Machine-learning estimates, not calculations

formula & method & remark & work of separation (WoS) [J/m2] \\
\hline
hexagonal TaB$_2$(10-12) grown on cubic BeSe(110) & ML-r²SCAN+rVV10 & this method failed a lab check: work of separation & 1.2 \\
tetragonal Ni$_2$B(110) grown on monoclinic AlNbO$_4$(001) & ML-r²SCAN+rVV10 & this method failed a lab check: work of separation & 1.3 \\